Estimates from a network trained on simulations for known or invented materials (not simulated directly):

compound & symmetry & case & method & remark & result \\
\hline
Ac$_{2}$Tl$_{5}$H$_{2}$I$_{5}$Cl$_{8}$ & Pnma, no. 62 & - & ML-DFT-r2SCAN & - & electronic part of the relative permittivity at the r²SCAN level 4.10 \\
ZnNiRh$_{3}$B & Cmmm, no. 65 & - & ML-DFT-r2SCAN & - & plasma frequency ω$_{p}$ 3.99 eV \\
CeDy$_{2}$Cd$_{3}$Si$_{2}$Ag & Pm, no. 6 & (121) surface plane & ML-DFT-r2SCAN & - & vacuum work function 3.77 eV \\
CoAl(110)/diamond-structured C(110) interface & - & - & ML-r2SCAN+rVV10 with HSE06 band edges & - & barrier height Φ$_{Bn}$ 4.13 eV \\
VMg$_{2}$Au$_{6}$ & Pbcn, no. 60 & - & ML-DFT-r2SCAN & - & formation energy from the elements -0.36 eV atom⁻¹ \\
Bi(0001)/Sr-terminated SrSnO$_{3}$(010) interface & - & - & ML-r2SCAN+rVV10 & this method failed a lab check & interfacial cleavage energy 0.37 J m⁻² \\
amorphous Ge40Sn16Se44 & - & - & ML-DFT-r2SCAN & a learned potential made the glass & total dielectric constant (electronic + ionic) 28.8 \\
InCo$_{4}$Si$_{4}$AgSb$_{2}$ & I$\bar{4}$2d, no. 122 & - & ML-DFT-r2SCAN & - & bulk modulus B 139 GPa \\